{"formula": "strontium cerium copper telluride (SrCeCuTe3)", "sg": "Cmcm", "xc": "ML-HSE06 with spin-orbit coupling where it matters, averaged at 300 K", "HSE06 mean hole effective mass mh* [mₑ]": 4.0}
{"formula": "LiBiTeS", "sg": "C2/c", "xc": "ML-HSE06 with spin-orbit coupling", "estimated electronic band gap [eV]": 0.94}
{"formula": "LaGa2 contact on N-terminated diamond(111)", "xc": "ML-r²SCAN", "specific interfacial energy [J/m²]": 4.14}
{"formula": "barium gold phosphide (BaAu2P4)", "sg": "Fddd", "case": "O_P defect, under the most favorable growth conditions for the defect", "xc": "ML-r²SCAN with HSE06 band edges", "remark": "further charges may be stable", "defect formation energy E^f for a mid-gap Fermi level [eV]": 2.67}
{"formula": "Ac-Fe-Al compound AcFe2Al9", "sg": "Ama2", "xc": "ML-r²SCAN", "shear modulus μ [GPa]": 57}
{"formula": "β-In0.5Ga1.5O3/β-AlGaO3 on β-Al1.5In0.25Ga0.25O3(−201)", "xc": "an ML model of a dielectric-dependent hybrid+SOC", "remark": "this method failed a lab check", "hole barrier from β-In0.5Ga1.5O3 into β-AlGaO3 [eV]": 0.57}
{"formula": "sodium zinc nickel oxide (Na2ZnNiO4)", "sg": "P2/c", "xc": "ML-r²SCAN", "estimated electronic band gap [eV]": 1.15}
{"formula": "scandium calcium silicide (Sc4Ca7Si6)", "sg": "Im-3m", "case": "(3 2 1)-oriented surface", "xc": "ML-r²SCAN", "surface formation energy [J/m²]": 0.89}
{"formula": "gallium vanadium oxide (GaVO4)", "sg": "Pmn21", "case": "(0 1 0)-oriented surface", "xc": "ML-r²SCAN+U", "surface formation energy [J/m²]": 0.51}
{"formula": "Y2O2S", "sg": "P-3m1", "xc": "ML-r²SCAN", "optical permittivity ε_opt": 4.65}
{"formula": "LiC6Cl", "sg": "P-3m1", "xc": "ML-r²SCAN", "heat of formation [eV/atom]": -0.34}
{"formula": "Zn0.75Mg0.25Te/ZnTe on GaSb(001)", "xc": "ML-HSE06+SOC", "remark": "this method failed a lab check", "electron barrier from Zn0.75Mg0.25Te into ZnTe [eV]": -0.01}